Surrogate-model predictions for known or invented materials.

Compound	Symmetry	System	Method	Result
YFePd₄(100)	F4̄3m	-	ML-RPBE	RPBE-calculated oxygen adsorption energy ΔE_O* -0.62 eV
Er₂HfS₅(100)	Pnma	-	an ML model of the study of adsorption in HSE06 (starting from r2SCAN's structures)	HSE06 adsorption energy of CH₃ 1.19 eV
Rh₈Zn₃Ga₃Sn₁₀(111)	P2	-	ML-DFT (r2SCAN)	hydrogen adsorption energy calculated with the r²SCAN functional -0.39 eV
ordered Mo₀.₅W₀.₅(100)	Pmma	-	ML-RPBE	*CO adsorption energy ΔE from RPBE -1.71 eV
Sc₄MgC₂Sb(101̄2)	P6̄m2	-	ML-RPBE	*CO adsorption energy ΔE from RPBE -1.83 eV
MgHf5O6	C2/m	(131) surface	an ML model of the study of adsorption in HSE06+D4 (starting from r2SCAN's structures)	ΔE_ads of H (HSE06-D4) -0.99 eV
Ti₄ZnGaC₂(0001)	P6̄m2	-	ML-DFT (r2SCAN)	oxygen adsorption energy calculated with the r²SCAN functional -3.69 eV
ZnAuAl₂(111)	P4/mmm	-	an ML model of the study of adsorption in HSE06+D4 (starting from r2SCAN's structures)	ΔE_ads(OH) at the HSE06-D4 level -1.14 eV
WIrAl(210)	Pnma	-	ML-RPBE	RPBE-calculated hydrogen adsorption energy ΔE_H* -0.60 eV
Sc₂InS(112̄0)	R3m	-	ML-BEEF-vdW, on RPBE's structures	E_ads of OOH (BEEF-vdW) 1.59 eV
WOs7	P-6m2	(20-21) surface	ML-DFT (r2SCAN)	hydrogen adsorption energy calculated with the r²SCAN functional -0.83 eV
La(112̄0)	P6₃/mmc	-	ML-RPBE	RPBE-calculated nitrogen adsorption energy ΔE_N* -2.29 eV
SrPd₂As₂(201)	P4/mmm	-	an ML model of the study of adsorption in HSE06 (starting from r2SCAN's structures)	E_ads(H) from HSE06 0.06 eV
ZrTc₄NiGe₃(100)	P4₂/mnm	-	an ML model of the study of adsorption in HSE06+D4 (starting from r2SCAN+rVV10's structures)	ΔE_ads of S (HSE06-D4) -2.71 eV
Sm₂Co₁₅In₂(0001)	R3̄m	-	ML-RPBE	RPBE-calculated carbon adsorption energy ΔE_C* 1.83 eV
Ti32C31	Pm-3m	(100) surface	ML-RPBE	RPBE-calculated hydrogen adsorption energy ΔE_H* -1.00 eV
MoTiN₂(110)	P4/mmm	-	an ML model of the study of adsorption in HSE06 (starting from r2SCAN's structures)	E_ads(Cl) from HSE06 -1.49 eV
MgAuIn(112̄1)	P6̄2m	-	ML-DFT (r2SCAN)	ΔE_ads(OH) at the r²SCAN level -1.24 eV
Zr₅B₆(111)	Cmmm	-	ML-RPBE	RPBE-calculated oxygen adsorption energy ΔE_O* -2.46 eV
MoMn₄Ru(112)	I4/mmm	-	ML-DFT (r2SCAN)	ΔE_ads(H₂O) at the r²SCAN level -0.71 eV
LaAl₂(112̄2)	P6/mmm	-	ML-DFT (r2SCAN)	ΔE_ads(NH₃) at the r²SCAN level -0.91 eV
W3S4	R-3	(10-11) surface	an ML model of the study of adsorption in HSE06+D4 (starting from r2SCAN's structures)	ΔE_ads of S (HSE06-D4) -0.11 eV
K₂Pt₂Ge(401)	C222₁	-	ML-RPBE	RPBE-calculated oxygen adsorption energy ΔE_O* 0.09 eV
TaMnRuAl(110)	F4̄3m	-	ML-RPBE	RPBE-calculated nitrogen adsorption energy ΔE_N* -1.47 eV
In₃AsTe₃(011)	Cm	-	an ML model of the study of adsorption in HSE06+D4 (starting from r2SCAN's structures)	ΔE_ads(NH₃) at the HSE06-D4 level -1.10 eV
CuTi₃S₆(101̄4)	R3m	-	ML-RPBE	RPBE-calculated hydrogen adsorption energy ΔE_H* 0.17 eV
Pb₂NiMoO₆(100)	Fm3̄m	-	an ML model of the study of adsorption in HSE06+D4 (starting from r2SCAN's structures)	ΔE_ads(OH) at the HSE06-D4 level 1.13 eV
Ta7CN2O14	Fmm2	(010) surface	ML-DFT (r2SCAN)	hydrogen adsorption energy calculated with the r²SCAN functional -0.61 eV
LaY7	Fm-3m	(110) surface	ML-DFT (r2SCAN)	ΔE_ads(H₂O) at the r²SCAN level -1.06 eV
Y3CuIn3Ge2	P-62m	(10-10) surface	ML-RPBE	RPBE-calculated nitrogen adsorption energy ΔE_N* -0.64 eV
SnAlO₄(010)	Cmmm	-	ML-RPBE	RPBE-calculated sulfur adsorption energy ΔE_S* 0.69 eV
Tl₂MnSnTe₄(001)	I4̄2m	-	an ML model of the study of adsorption in HSE06+D4 (starting from r2SCAN's structures)	ΔE_ads of H (HSE06-D4) 0.94 eV